compound & symmetry & system & functional & remark & result \\
\hline
MgNi₂Sn & Fm3̄m, No. 225 & (110) face & an ML model of the study of adsorption in HSE06+D4 (starting from r2SCAN's structures) & - & ΔE_ads(CO) at the HSE06-D4 level -1.86 eV \\
M-SmTaO₄ & - & (101̄) face, from the bulk band edges & ML-hybrid DFT (HSE06) & 4f levels left out & ionisation energy 7.17 eV \\
Ti₁₁Co₅CuB₆C₂ & I4/mmm, No. 139 & - & ML-DFT (r2SCAN) & without LO-TO splitting & highest phonon wavenumber at q = 0 (without LO–TO splitting) 801 1/cm \\
amorphous Si₀.₇₇Ti₀.₂₃O₀.₇₂N₀.₈₅ & - & - & ML-r2SCAN with HSE06's shift & a learned potential made the glass; this method failed a lab check & estimated optical band gap (Tauc) 3.44 eV \\
amorphous Si83Mg17 oxynitride with 27% N & - & - & ML-hybrid DFT (HSE06) & a learned potential made the glass & estimated E_gap (incl. tail states) 4.61 eV \\
ML GeS in contact with Pb(111) & - & - & ML-r2SCAN+rVV10 & - & unrelaxed separation energy per unit area 0.45 J/m^2 \\
NbMo₃O₁₁ & R3m, No. 160 & - & ML-DFT (r2SCAN) & - & estimated E_gap 0.00 eV \\
ZrGe on ZnO(000-1) & - & - & ML-r2SCAN with HSE06 band edges & this method failed a lab check & ΦBn 0.17 eV \\
SrBi₂Ta₂O₉(100) (Cmc2₁)/YAlO₃(110) (Pnma) interface & - & - & ML-r2SCAN+rVV10 with HSE06 band edges & - & barrier height for holes going from SrBi₂Ta₂O₉ to YAlO₃ 0.38 eV \\
Au₉Ge₂O₈(ClO₃) & P1, No. 1 & (001) face & ML-DFT (r2SCAN) & - & surface formation energy 0.30 J/m^2 \\
amorphous Al₂O₃-SiO₂-SrO (molar ratio 37:47.9:15.1) & - & - & an ML model of a learned potential & - & mass density 2.81 g/cm3 \\
ML GaSe in contact with Ti₂CCl₂ & - & - & ML-r2SCAN+rVV10 & - & unrelaxed separation energy per unit area 0.23 J/m^2 \\
CaCu₄O₃ & I4/mmm, No. 139 & - & ML-DFT (r2SCAN) & - & ΔEf -1.04 eV per atom \\
ML Sb₂Te₃ in contact with Zr(0001) & - & - & ML-r2SCAN+rVV10 with HSE06 band edges & this method failed a lab check & ΦBn -0.14 eV \\
NaOsGa₂ & Fm3̄m, No. 225 & - & ML-DFT (r2SCAN) & - & estimated E_gap 0.00 eV \\
Sr₂TiO₄ & P2₁/c, No. 14 & Cr replacing Sr, at the chemical potential limit most favorable to the defect & ML-r2SCAN with HSE06 band edges & further charges may be stable & formation energy ΔEf with the Fermi level at the center of the bandgap 1.67 eV \\
MnSSe & P3m1, No. 156 & - & ML-r2SCAN+rVV10 & - & bulk elastic modulus 37.1 GPa \\
Nb3Au2 on AlGaN2(0001) & - & - & ML-r2SCAN with HSE06 band edges & this method failed a lab check & ΦBn 1.21 eV \\
ZnAl2GeN4 & I-42m & Au on Ge's site & an ML model of the study of a defect (r2SCAN, against HSE06's band edges) & further charges may be stable & defect formation energy E_f (EF at midgap, most favorable chemical potentials) 7.04 eV \\
Y₃Ti₆SiBO₂₀ & P1̄, No. 2 & - & ML-DFT (PBEsol) & - & bulk elastic modulus 157 GPa \\
BaRa₇Te₈Pt₈O₄₈ & P312, No. 149 & - & ML-r2SCAN+rVV10, without spin-orbit coupling, averaged at 300 K, over all directions & - & average effective mass of holes 7.8 m₀ \\
VIr₆Al₅ & Immm, No. 71 & (001) face & ML-DFT (r2SCAN) & - & vacuum work function 4.91 eV \\
ZrW on an amorphous ZrO₂ substrate & - & - & ML-DFT (r2SCAN) & a learned potential made the glass & unrelaxed interfacial separation energy per unit area 3.84 J/m^2 \\
MnGeO₄ & P2/c, No. 13 & (110) face, from the bulk band edges & ML-DFT (r2SCAN) & - & ionisation energy 8.23 eV \\
CsAgIn12Al2 & Amm2 & - & ML-r2SCAN+rVV10 & - & bulk elastic modulus 39.7 GPa \\
Be2SiSe4 & Pnma & Si on Se's site & ML-hybrid DFT (HSE06) & further charges may be stable & (0/-) level relative to the valence band maximum 1.98 eV \\
C18H18Br2N2As2 & P-1 & - & ML-r2SCAN+rVV10 & - & me* 4.3 m₀ \\
Pd₃Pt₂Au₃ & Immm, No. 71 & - & ML-DFT-LDA & - & bulk elastic modulus 227 GPa \\
BaTa₂V₂O₁₁ & R3̄m, No. 166 & Ta–V antisite pair, charge: 0 & ML-DFT (r2SCAN) & - & total energy change on exchanging the positions of two nearby atoms 1.84 eV \\
Y4Co3Zn & Pmm2 & (001) surface & ML-RPBE & - & H adsorption energy (RPBE) -0.63 eV \\
Ag₄HgP₁₂ & P2₁/c, No. 14 & P vacancy & ML-hybrid DFT (HSE06) & further charges may be stable & (0/-) level relative to the valence band maximum 0.71 eV \\
In₀.₂₅Al₀.₇₅As₀.₂₅P₀.₇₅/ZnS₀.₆₈₇₅Te₀.₃₁₂₅, (110) orientation, at the in-plane lattice constant of ZnSe & - & - & ML-HSE06 + spin-orbit coupling & this method failed a lab check & barrier height for electrons going from In₀.₂₅Al₀.₇₅As₀.₂₅P₀.₇₅ to ZnS₀.₆₈₇₅Te₀.₃₁₂₅ -0.01 eV \\